Task: estimate the ML-r²SCAN+rVV10 with HSE06 band edges result for the interface between CuAu (101) and Ta2O5 (110) (B-type pentoxide type).
Answer: Ec − EF at the interface 2.17 eV

Q: What does ML-r²SCAN+rVV10 with HSE06 band edges give for the interface between CuPd (110) and YOF (0001) (rhombohedral oxyfluoride type)?
A: The Ec − EF at the interface is 3.54 eV.

Q: What does ML-r²SCAN+rVV10 with HSE06 band edges give for Rh(001) on YTaO4(010) (M′-fergusonite structure)?
A: The Ec − EF at the interface is 1.57 eV.

Q: What does ML-r²SCAN+rVV10 with HSE06 band edges give for the interface between Ni (111) and BiOCl (001) (matlockite type)?
A: The Ec − EF at the interface is -0.09 eV.

Q: What does ML-r²SCAN+rVV10 with HSE06 band edges give for the interface between Ru (0001) and CaMoO4 (112) (scheelite type)?
A: The Ec − EF at the interface is 0.81 eV.

Q: What does ML-r²SCAN+rVV10 with HSE06 band edges give for Pb(111) on LaOCl(001) (matlockite structure)?
A: The Ec − EF at the interface is 1.47 eV.

Q: What does ML-r²SCAN+rVV10 with HSE06 band edges give for the interface between K (110) and KCl (110) (rock salt type)?
A: The Ec − EF at the interface is 0.91 eV.

Q: What does ML-r²SCAN+rVV10 with HSE06 band edges give for the interface between Ir (001) and BaSO4 (001) (baryte type)?
A: The Ec − EF at the interface is 4.63 eV.

Task: estimate the ML-r²SCAN+rVV10 with HSE06 band edges result for Ni(001) on LiYF4(101) (scheelite structure).
Answer: Ec − EF at the interface 4.10 eV

Task: estimate the ML-r²SCAN+rVV10 with HSE06 band edges result for NiAl(110) on BeAl2O4(101) (olivine structure).
Answer: Ec − EF at the interface 4.30 eV

Task: estimate the ML-r²SCAN+rVV10 with HSE06 band edges result for Zr(0001) on Sr-ended SrHfO3(010) (orthorhombic perovskite structure).
Answer: Ec − EF at the interface 1.25 eV

Task: estimate the ML-r²SCAN+rVV10 with HSE06 band edges result for Cu(111) on Y2Si2O7(110) (thortveitite structure).
Answer: Ec − EF at the interface 2.59 eV